crystal, theory, remark, result
amorphous La59Si41 oxynitride with 33% N, ML-HSE06, a learned potential made the glass, estimated bandgap with tail states 3.9 eV
amorphous Ge29S45Se26, ML-r2SCAN+D3, a learned potential made the glass, estimated bandgap without tail states 2.1 eV
glassy Ge0.15Te0.59Se0.26, ML-r2SCAN+D3, a learned potential made the glass, estimated bandgap without tail states 1.1 eV
"glassy SiAlYTiOxNy (Si:Al:Y:Ti = 53:25:17:5, O:N = 64:36)", ML-r2SCAN, a learned potential made the glass, estimated bandgap with tail states 2.6 eV
"glassy SiMgOxNy (Si:Mg = 81:19, O:N = 68:32)", ML-HSE06, a learned potential made the glass, estimated bandgap with tail states 4.5 eV
amorphous As11Ge6Te57Se26, ML-r2SCAN+D3, a learned potential made the glass, estimated bandgap without tail states 1.1 eV
97SiO2·3TiO2 glass, ML-HSE06, a learned potential made the glass, estimated bandgap with tail states 5.8 eV
glassy Ga0.05As0.24Te0.47S0.24, ML-HSE06, a learned potential made the glass, estimated bandgap without tail states 1.5 eV
glassy Ga0.11As0.4Te0.26S0.23, ML-HSE06, a learned potential made the glass, estimated bandgap without tail states 1.7 eV
glassy Ga0.13Si0.13Se0.45S0.29, ML-r2SCAN+D3, a learned potential made the glass, estimated bandgap without tail states 1.7 eV
amorphous Ti55Si23Sc22 oxide, ML-HSE06, a learned potential made the glass, estimated bandgap with tail states 4.2 eV
"glassy SiTaOxNy (Si:Ta = 68:32, O:N = 95:5)", ML-r2SCAN, a learned potential made the glass, estimated bandgap with tail states 3.3 eV
"glassy SiScOxNy (Si:Sc = 68:32, O:N = 82:18)", ML-HSE06, a learned potential made the glass, estimated bandgap with tail states 4.5 eV
amorphous S73Mg16Ta11 oxide, ML-HSE06, a learned potential made the glass, estimated bandgap with tail states 5.0 eV
glassy Ge0.14Te0.86, ML-HSE06, a learned potential made the glass, estimated bandgap without tail states 1.2 eV
"glassy AlSiOxNy (Al:Si = 62:38, O:N = 64:36)", ML-HSE06, a learned potential made the glass, estimated bandgap with tail states 4.2 eV